Calculated results with some random noise added

Ga_Si–Na_i in diamond cubic silicon was studied in approximate hybrid DFT (HSE06), where its association energy (neutral pair from neutral constituents, positive means attraction) equals 1.99 eV.
Within approximate hybrid DFT (HSE06), La_Hf–V_O in HfSiO4 (hafnium silicate) in I41/amd, tetragonal (remark: some electrons of v_O(-3) may be the host's own) is found to have an association energy (n-type limit, EF = Ec, positive means attraction) of -1.3 eV.
Al_Zn–Si_Ga in InGaZnO4 (IGZO) in P2/m, monoclinic (chemically ordered alloy) was studied in approximate hybrid DFT (HSE06), where its association energy (neutral pair from neutral constituents, positive means attraction) equals -0.54 eV.
Within approximate hybrid DFT (HSE06), Zr_In–O_i in bixbyite indium oxide is found to have an association energy ((Zr_In–O_i)^- formed from Zr_In^+ + O_i^2-, positive means attraction) of 1.57 eV.
Within approximate hybrid DFT (HSE06), C on Si's site next to Ga on Si's site in 4H-SiC in P63mc is found to have an association energy ((C_Si–Ga_Si)^0 formed from C_Si^0 + Ga_Si^0, positive means attraction) of 0.18 eV.
Within approximate hybrid DFT (HSE06), P_Si–V_Si in alpha-quartz silica (remark: P_Si–v_Si(+1) may not be converged) is found to have an association energy ((P_Si–V_Si)^+ formed from P_Si^+ + V_Si^0, positive means attraction) of 0.8 eV.
Within approximate hybrid DFT (HSE06), interstitial C next to interstitial C in C in Fd-3m is found to have an association energy ((C_i–C_i)^+ formed from C_i^0 + C_i^+, positive means attraction) of 6.07 eV.
Mg on B's site next to a vacancy of B in h-BN in P63/mmc was studied in approximate hybrid DFT (HSE06) (remark: Mg_B–v_B(-2) may not be converged; Mg_B–v_B can rearrange into a lower defect; v_B can rearrange into a lower defect), where its association energy ((Mg_B–V_B)^2- formed from Mg_B^- + V_B^-, positive means attraction) equals 1.86 eV.
N_O–N_O in θ-alumina in C2/m, monoclinic was studied in approximate hybrid DFT (HSE06), where its association energy ((N_O–N_O)^0 formed from N_O^0 + N_O^0, positive means attraction) equals 1.8 eV.
As on Si's site next to Ga on Si's site in zinc-blende SiGe in F-43m (an ordered alloy) was studied in approximate hybrid DFT (HSE06) (remark: As_Si–Ga_Si(0) can rearrange into a lower defect), where its association energy (neutral pair from neutral constituents, positive means attraction) equals 1.41 eV.
Within approximate hybrid DFT (HSE06), As_N–C_N in hexagonal gallium nitride is found to have an association energy ((As_N–C_N)^+ formed from As_N^+ + C_N^0, positive means attraction) of 1.55 eV.
Within approximate hybrid DFT (HSE06), Sr_Hf–V_O in HfZrO4 (HZO) in Pc, monoclinic (chemically ordered alloy) (remark: the host may rearrange around Sr_Hf–v_O(+2); the host may rearrange around Sr_Hf(+2)) is found to have an association energy (Fermi level at the host's own trapped hole's level, positive means attraction) of 0.35 eV.